Q: What does ML-RPBE give for the (20-1) surface of Ta3S4 [C2/m]?
A: The E_ads(H) from RPBE is 0.19 eV.

Q: What does ML-r2SCAN give for Ag4NbRh [P3m1]?
A: The Drude plasma frequency is 4.41 eV.

Task: estimate the ML-r2SCAN+rVV10 result for the face-centered cubic Al(100)/rhombohedral BiAlO3(11-20) interface (remark: this method failed a lab check).
Answer: work of separation (WoS) 2.19 J m-2

Q: What does ML-r2SCAN+rVV10 give for Ag(111) on CaTiO3(100) (orthorhombic perovskite structure) (remark: this method failed a lab check)?
A: The interfacial cleavage energy is 0.71 J m-2.

Q: What does ML-r2SCAN give for a dilute Zr solute in Sn [P63/mmc, No. 194]?
A: The solution energy relative to the elemental solute is 0.99 eV.

Task: estimate the ML-r2SCAN with HSE06 band edges result for interstitial Nb in ScNbO4 [P2/c] (remark: further charges may be stable).
Answer: acceptor ionization energy (-1/0) 4.26 eV

Task: estimate the ML-r2SCAN+rVV10 result for amorphous Al73Ti18La9 oxide (remark: a learned potential made the glass).
Answer: formation energy per atom -3.31 eV per atom

Q: What does ML-HSE06 + SOC give for In0.4375Ga0.5625As/Al0.625Ga0.375As0.5625Sb0.4375 on GaAs(001) (remark: this method failed a lab check)?
A: The Ec(second layer) - Ec(first layer) is 0.57 eV.